Machine-learning estimates, not calculations

## P6$_{3}$/mmc ZrNi$_{3}$ (0001) on Im-3m Ta (111)
surrogate r2SCAN+rVV10 results
work of separation: 4.26 J/m²

## P2$_{1}$/m ZrSe$_{3}$ (001) on Pnma GeSe (001)
surrogate r2SCAN+rVV10 results
work of separation: 0.27 J/m²

## Pm-3m TbMg (100) on Pm-3m FeRh (110)
surrogate r2SCAN+rVV10 results
work of separation: 3.03 J/m²

## P6/mmm MgB2(10-10) on P42/nmc ZrO2(100)
surrogate r2SCAN+rVV10 results
remark: this method failed a lab check: work of separation
work of separation: 2.44 J/m²